Within ML-r²SCAN+rVV10, Rb3Tb2DyTe6 (space group C2/m) is found to have a m<sub>e</sub>* of 0.49 m0.
AgCsCl<sub>6</sub> (space group P-1) was studied in ML-r²SCAN+rVV10, where its m<sub>e</sub>* equals 2.15 m0.
Within ML-DFT (r2SCAN), Cu<sub>6</sub>AlLi<sub>3</sub>P<sub>22</sub>C<sub>2</sub> (space group P-1) is found to have a m<sub>e</sub>* of 0.71 m0.
LaO<sub>2</sub>H<sub>2</sub>Cl (space group P2<sub>1</sub>/m) was studied in ML-DFT (r2SCAN), where its m<sub>e</sub>* equals 2.10 m0.
Within ML-DFT (r2SCAN), ScMg<sub>3</sub>N<sub>3</sub> (space group P-31m) is found to have a m<sub>e</sub>* of 0.52 m0.
Within ML-DFT (r2SCAN), Sn<sub>2</sub>Hg<sub>4</sub>O<sub>19</sub>N<sub>6</sub> (space group Fd-3m) is found to have a m<sub>e</sub>* of 0.72 m0.
Within ML-r²SCAN+rVV10, LiCsCl<sub>6</sub> (space group P-1) is found to have a m<sub>e</sub>* of 2.11 m0.
C12H24CaCl2N6O7 (space group C2) was studied in ML-DFT (r2SCAN), where its m<sub>e</sub>* equals 6.1 m0.
Within ML-r²SCAN+U, PaRb<sub>5</sub>O<sub>5</sub> (space group C2/c) is found to have a m<sub>e</sub>* of 0.56 m0.
Within ML-DFT (r2SCAN), BaSeF<sub>6</sub> (space group C2/m) is found to have a m<sub>e</sub>* of 2.14 m0.
Ca<sub>3</sub>CdS<sub>4</sub> (space group Amm2) was studied in ML-r²SCAN+rVV10, where its m<sub>e</sub>* equals 0.41 m0.
Sc2Si2Te2PdSe6 (space group I-4m2) was studied in ML-r²SCAN+rVV10, where its m<sub>e</sub>* equals 0.64 m0.
Tl2TcCl2F4 (space group C2/m) was studied in ML-DFT (r2SCAN), where its m<sub>e</sub>* equals 16.5 m0.
Within ML-r²SCAN+rVV10, C<sub>12</sub>H<sub>9</sub>BrN<sub>2</sub> (space group P-1) is found to have a m<sub>e</sub>* of 5.5 m0.
CaAg<sub>2</sub>Se<sub>2</sub>O<sub>6</sub> (space group C2/m) was studied in ML-DFT (r2SCAN), where its m<sub>e</sub>* equals 0.76 m0.
LiPb2InBr6 (space group R3) was studied in ML-r²SCAN+rVV10, where its m<sub>e</sub>* equals 1.07 m0.
Within ML-r²SCAN, without spin-orbit coupling, over all directions, Sc2GeO5 (space group P2/c) is found to have a m<sub>e</sub>* of 1.05 m0.
HfCe<sub>7</sub>Br<sub>7</sub>N<sub>8</sub>Cl (space group P2/c) was studied in ML-r²SCAN+rVV10, where its m<sub>e</sub>* equals 37 m0.
Within ML-DFT (r2SCAN), Na<sub>2</sub>TiF<sub>6</sub> (sodium fluorotitanate) (space group R3) is found to have a m<sub>e</sub>* of 41 m0.
Within ML-r²SCAN+rVV10, AlAsS (space group P213) is found to have a m<sub>e</sub>* of 0.61 m0.
Within ML-r²SCAN+U, Mn<sub>7</sub>Hg<sub>7</sub>O<sub>20</sub> (space group P2/m) is found to have a m<sub>e</sub>* of 1.47 m0.
Sc3Al2At5Se3S2 (space group Pmmn) was studied in ML-r²SCAN+rVV10, where its m<sub>e</sub>* equals 1.56 m0.
K2Ag2SrCl6 (space group C2/m) was studied in ML-r²SCAN+rVV10, where its m<sub>e</sub>* equals 0.51 m0.
Within ML-DFT (r2SCAN), KCs<sub>2</sub>AsO<sub>4</sub> (space group Pm) is found to have a m<sub>e</sub>* of 0.45 m0.